Properties predicted by machine learning for known or invented materials (not calculations)

When the Ba₀.₅Ca₀.₅SnO₃/SrZr₀.₅Sn₀.₅O₃ interface (substrate: Ba₀.₅Pb₀.₅Hf₀.₇₅Sn₀.₂₅O₃(001)) is calculated with an ML model of a dielectric-dependent hybrid + spin-orbit coupling (remark: this method failed a lab check), the valence-band offset (Ba₀.₅Ca₀.₅SnO₃ minus SrZr₀.₅Sn₀.₅O₃) is -0.01 eV.
We ran ML-HSE06 on tetragonal ErOI (space group P4/nmm) and found that its ion-clamped dielectric constant is 4.39.
We ran ML-r²SCAN+rVV10 with HSE06 band edges on the hexagonal Pd₂Si(101̄0)/cubic BeS(110) interface (remark: this method failed a lab check) and found that its n-type SBH is 1.77 eV.
We ran ML-r²SCAN with HSE06's shift on amorphous Zr–Hf–Ba–O–N (23.3 at.% Zr, 9.8 at.% Hf, 4.5 at.% Ba, 45.5 at.% O and 16.8 at.% N) (remark: a learned potential made the glass; this method failed a lab check) and found that its estimated Tauc-plot optical bandgap is 3.52 eV.
When the AlGaN (Al fraction 0.5)/In₀.₁₈₇₅Al₀.₁₂₅Ga₀.₆₈₇₅N interface (substrate: GaN(101̄0)) is calculated with ML-HSE06 + spin-orbit coupling (remark: this method failed a lab check), the conduction-band offset (In₀.₁₈₇₅Al₀.₁₂₅Ga₀.₆₈₇₅N minus Al₀.₅Ga₀.₅N) is -0.84 eV.
We ran ML-r²SCAN+rVV10 on amorphous B–La–O–N (32.3 at.% B, 13.2 at.% La, 27.3 at.% O and 27.3 at.% N) (remark: a learned potential made the glass) and found that its energy of formation is -2.05 eV/atom.
When Bi2GaSnTe6 (space group P3m1) is calculated with ML-r²SCAN+rVV10, the estimated bandgap energy is 0.00 eV.
We ran ML-r2SCAN on orthorhombic Pt₃NiCo₂ (1 3 2) (space group Cmmm) and found that its adsorption energy E_ads of O at the r2SCAN level is 0.27 eV.
We ran ML-r²SCAN+rVV10 on orthorhombic ZnLa₂P (space group Cmcm) and found that its plasma energy is 2.48 eV.
When Tl dissolved in Rh at 400 K is calculated with ML-r2SCAN, the free energy change per solute atom on segregation from the bulk to grain boundaries is -0.84 eV.
We ran ML-r2SCAN on a neutral Cr monovacancy in orthorhombic Cr₂SiO₅ (space group Cmc2₁) (Cr-rich) and found that its formation enthalpy is 6.93 eV.
We ran ML-r²SCAN+rVV10 with HSE06 band edges on the hexagonal TaB₂(0001)/triclinic In₄Sn₃O₁₂(100) interface (remark: this method failed a lab check) and found that its n-type SBH is -0.70 eV.